amorphous As–Te–Se (14 at.% As, 55 at.% Te and 31 at.% Se) | ML-r²SCAN with HSE06's shift (remark: a learned potential made the glass; this method failed a lab check) | predicted Tauc gap: 0.71 eV
amorphous yttrium hafnium oxide (Hf/(Y+Hf) = 0.5) | ML-r²SCAN with HSE06's shift (remark: a learned potential made the glass; this method failed a lab check) | predicted Tauc gap: 5.49 eV
amorphous NaLaON (42.7 at.% Na, 20.1 at.% La, 8.6 at.% O and 28.6 at.% N) | ML-r²SCAN with HSE06's shift (remark: a learned potential made the glass; this method failed a lab check) | predicted Tauc gap: 2.19 eV
amorphous As65Ti20Hf15 oxide | ML-r²SCAN with HSE06's shift (remark: a learned potential made the glass; this method failed a lab check) | predicted Tauc gap: 4.36 eV
amorphous Mo59La27W14 oxynitride with 50% N | ML-r²SCAN with HSE06's shift (remark: a learned potential made the glass; this method failed a lab check) | predicted Tauc gap: 3.09 eV
amorphous Ge16Se48S36 | ML-r²SCAN with HSE06's shift (remark: a learned potential made the glass; this method failed a lab check) | predicted Tauc gap: 1.92 eV
amorphous Si73Co18Al9 oxide | ML-r²SCAN with HSE06's shift (remark: a learned potential made the glass; this method failed a lab check) | predicted Tauc gap: 4.87 eV
amorphous niobium titanium oxide (Ti/(Nb+Ti) = 0.47) | ML-r²SCAN with HSE06's shift (remark: a learned potential made the glass; this method failed a lab check) | predicted Tauc gap: 4.08 eV